Estimated by a model fitted to DFT

crystal  theory  interface separation energy [J/m²]
ZrH₂(101) on a ZrW₂(111) substrate  ML-predicted r2SCAN+rVV10  3.3